Values estimated by a neural network for materials that may not exist:

ML-r2SCAN+D4 run on SbAsO3 (P21), (001) surface finished: ionization potential = 5.98 eV